ML-DFT (r2SCAN) predicts that Mg12S28SnZn15 [No. 31] has a high-frequency dielectric constant of 4.8. ML-r2SCAN and r2SCAN+rVV10 predicts that barium titanium borate [No. 166] has a high-frequency dielectric constant of 3.9. ML-DFT (r2SCAN) predicts that Cl4O12Sc4Se3Te [No. 5] has an ε_∞ (r2SCAN) of 3.6. ML-r2SCANh gives AgMgRbSe2 [No. 225] a high-frequency dielectric constant of 4.7. ML-DFT (r2SCAN) predicts that Hf4Ge2Se9S3 [Ibam] has an ε_∞ (r2SCAN) of 8. ML-DFT (r2SCAN) predicts that AuGaTe4Zn2 [No. 121] has an ε_∞ (r2SCAN) of 10. ML-DFT (r2SCAN) predicts that Al4Zn2Te6SeO [P1] has an ε_∞ (r2SCAN) of 6.6. ML-DFT (r2SCAN) gives F15LaZr3 [No. 160] a high-frequency dielectric constant of 2.4. ML-r2SCAN and HSE06 gives KPZn [No. 114] a high-frequency dielectric constant of 6.6. ML-DFT (r2SCAN) predicts that CaCd2O4Sr [No. 166] has an ε_∞ (r2SCAN) of 4.3. ML-hybrid DFT (HSE06) gives AlNbO6Pt [No. 10] a high-frequency dielectric constant of 5.5. ML-hybrid DFT (HSE06) gives MnZr2TeO8 [Cmmm] a high-frequency dielectric constant of 4.2.